Predictions of a model fitted to DFT for possibly hypothetical materials:

formula	space group	system	functional	remark	result
In0.375Al0.5625Ga0.0625P/ZnSe on AlAs(001)	-	-	ML-HSE06 + SOC	this method failed a lab check	conduction band offset (ZnSe relative to In₀.₃₇₅Al₀.₅₆₂₅Ga₀.₀₆₂₅P) -0.03 eV
Ba₄Th₂Ga₂Ru₇	P3m1, #156	-	ML-r²SCAN	-	ωp 2.32 eV
ordered In₀.₂Al₀.₈Sb	Imm2, #44	Ag substituting for In (Ag_In), at the chemical potential limit most favorable to the defect	ML-r2SCAN+rVV10 with HSE06 band edges	further charges may be stable	E_form (EF at midgap) 0.84 eV
GaSb/Si₀.₉₃₇₅Sn₀.₀₆₂₅ heterojunction on GaAs(001)	-	-	ML-HSE06 + SOC	this method failed a lab check	valence band offset (GaSb relative to Si₀.₉₃₇₅Sn₀.₀₆₂₅) 1.05 eV
amorphous HfO₂-MgO (38 mol% MgO, balance HfO₂)	-	-	ML-r2SCAN+rVV10	a learned potential made the glass	ρ 7.73 g cm⁻³
Fe₆Ga₂N	P4/mmm, #123	-	ML-r²SCAN	-	predicted band gap 0.00 eV
ScKGeSe₃	C2/m, #12	-	ML-r2SCAN+rVV10	-	me* 0.51 m0
BaC₃P₃O₉NH₁₀	P1̄, #2	-	ML-HSE	-	predicted band gap 7.02 eV
Cu₈In	I4/mmm, #139	(100) slab	ML-r2SCAN+rVV10	-	vacuum work function 4.42 eV
amorphous Si₀.₆₃Zr₀.₂₄La₀.₁₃OxNy (N/(N+O) = 0.06)	-	-	ML-r2SCAN with HSE06's shift	a learned potential made the glass; this method failed a lab check	predicted Tauc gap energy ET 5.25 eV
PtAu₂SnS₄	C222₁, #20	Au-on-Pt antisite defect (Au_Pt)	ML-HSE	further charges may be stable	(0/−) thermodynamic transition level above the valence band edge 0.46 eV
KNbW6S14	P-6	-	ML-r2SCAN+rVV10	-	mh* 1.45 m0